Surrogate-model predictions

Ru migration by the vacancy mechanism in SiC (space group P63mc) (4H, on Si's site, paired with a vacancy of Si, charge -2) was studied in surrogate r2SCAN, where its migration barrier equals 3.65 eV.
Br(i) migration in polar orthorhombic HfO2 (+3 charge state) was studied in estimated r2SCAN, where its migration barrier equals 1.62 eV.
Within ML-estimated r2SCAN, Ti migration by the vacancy mechanism in ZrO2 (space group P42/nmc) (tetragonal, on Zr's site, paired with a vacancy of Zr, charge -4) is found to have a migration barrier of 2.94 eV.
F on N's site next to Y on Ga's site in wurtzite GaN (space group P63mc) was studied in ML-HSE06 (remark: shallow levels aren't counted), where its (0/2+) charge transition level above the VBM equals 2.54 eV.
The H-Si pair (H(i)–Si(i)) in diamond cubic Si (space group No. 227) was studied in surrogate HSE06, where its pairing energy for (H(i)–Si(i)) (q = +1) formed from H(i) (q = +1) + Si(i) (q = 0) (positive means attraction) equals 2.53 eV.
The Mn-Cl pair (Mn(Zr)–Cl(i)) in ZrSiO4 (space group No. 141) was studied in ML-predicted HSE06, where its pairing energy for E_F at the VBM (positive means attraction) equals -0.51 eV.
Within ML-predicted HSE06, the C-F pair (C(Al)–F(i)) in alpha-Al2O3 is found to have a pairing energy for E_F at midgap (positive means attraction) of 1.89 eV.
Within ML-HSE06, the B-Zr pair (B(Ca)–Zr(Ca)) in fluorite CaF2 is found to have a pairing energy for (B(Ca)–Zr(Ca)) (q = -2) formed from B(Ca) (q = -2) + Zr(Ca) (q = 0) (positive means attraction) of 1.56 eV.
Within ML-HSE06, the N-Ti pair (N(O)–Ti(In)) in bixbyite In2O3 (space group No. 206) (remark: shallow levels aren't counted) is found to have a (0/2+) charge transition level above the VBM of 1.52 eV.
The Si-Li pair (Si(Mo)–Li(i)) in molybdenite (MoS2) (space group No. 194) was studied in ML-HSE06, where its pairing energy for (Si(Mo)–Li(i)) (q = -1) formed from Si(Mo) (q = -2) + Li(i) (q = +1) (positive means attraction) equals 1.17 eV.
Within ML-predicted r2SCAN, Au migration by the vacancy mechanism in TiN (space group Fm-3m) (rock-salt, on N's site, paired with a vacancy of N) is found to have a migration barrier of 3.72 eV.
Within ML-HSE06, Cr(i) migration in bulk 2H-WSe2 (+3 charge state) is found to have a migration barrier of 1.3 eV.